Co₃Al₂B₂(170) (No. 65)
functional: ML-RPBE
O adsorption energy (RPBE): -0.80 eV

Hf₅NbIn₂(001) (No. 139)
functional: an ML model of the study of adsorption in HSE06+D4 (starting from r2SCAN's structures)
adsorption energy ΔE_F calculated with HSE06+D4: -2.55 eV

ferrotantalite (ferrous tantalate), (010) face
functional: ML-RPBE
S adsorption energy (RPBE): 0.01 eV

Zr₃TaC₄(201) (No. 65)
functional: an ML model of the study of adsorption in HSE06 (starting from r2SCAN's structures)
E_ads(H) from HSE06: -0.38 eV

ReAu5Bi6Sb6 (P-3), (10-11) surface
functional: an ML model of the study of adsorption in HSE06 (starting from r2SCAN's structures)
adsorption energy E_ads of HCOO calculated with the HSE06 hybrid functional: -1.10 eV

La5Ir2Ag2 (Cmce), (100) surface
functional: ML-RPBE
N adsorption energy (RPBE): -1.26 eV

Mn₃BN₂(101̄0) (No. 194)
functional: ML-RPBE
*CO adsorption energy ΔE from RPBE: -0.96 eV

Sr₂Tm₃InN₂(001) (No. 2)
functional: an ML model of the study of adsorption in HSE06 (starting from r2SCAN's structures)
E_ads(O) from HSE06: -2.18 eV

TiRh4Au5 (P4/nmm), (001) surface
functional: ML-RPBE
H adsorption energy (RPBE): 0.17 eV

Ce₄In₈Co₆Cu₃Si₃(411) (No. 229)
functional: ML-RPBE
H adsorption energy (RPBE): -0.56 eV

vanadium(IV) selenide (VSe₂) (No. 12), (201̄) face
functional: an ML model of the study of adsorption in HSE06+D4 (starting from r2SCAN's structures)
adsorption energy ΔE_S calculated with HSE06+D4: 0.73 eV

Li₂AgSn₂(001) (No. 141)
functional: ML-RPBE
H adsorption energy (RPBE): 0.15 eV

La₂Cu₂Rh(001) (No. 71)
functional: ML-r2SCAN
meta-GGA (r2SCAN) adsorption energy for *F: -3.05 eV

RhIn(111̄) (No. 12)
functional: an ML model of the study of adsorption in HSE06+D4 (starting from r2SCAN+rVV10's structures)
adsorption energy ΔE_O calculated with HSE06+D4: 0.94 eV

ScSiO₄(010) (No. 15)
functional: ML-RPBE
N adsorption energy (RPBE): 2.42 eV

HoCo₂In(001) (No. 51)
functional: an ML model of the study of adsorption in HSE06+D4 (starting from r2SCAN+rVV10's structures)
adsorption energy ΔE_O calculated with HSE06+D4: -1.47 eV

Cu₃Sc(0001) (No. 194)
functional: an ML model of the study of adsorption in HSE06 (starting from r2SCAN's structures)
E_ads(S) from HSE06: -2.51 eV

NiRuCu₂(010) (No. 59)
functional: an ML model of the study of adsorption in HSE06 (starting from r2SCAN's structures)
E_ads(H) from HSE06: -0.64 eV

Ni4BeSi3 (I4/mmm), (100) surface
functional: ML-RPBE
*CO adsorption energy ΔE from RPBE: -0.90 eV

Sc2Mo3PPt3 (P3m1), (10-11) surface
functional: ML-r2SCAN
ΔE_CO* (r2SCAN): -2.34 eV

LaMg₂(21̄1) (No. 1)
functional: ML-r2SCAN
meta-GGA (r2SCAN) adsorption energy for *H: -0.90 eV

YbBeSiH(112̄0) (No. 156)
functional: ML-RPBE
H adsorption energy (RPBE): -0.47 eV

CoPt₈(001) (No. 71)
functional: an ML model of the study of adsorption in HSE06+D4 (starting from r2SCAN's structures)
adsorption energy ΔE_H calculated with HSE06+D4: -0.76 eV

Pt₆In₅B₂(101̄0) (No. 189)
functional: an ML model of the study of adsorption in HSE06 (starting from r2SCAN+rVV10's structures)
E_ads(S) from HSE06: -0.74 eV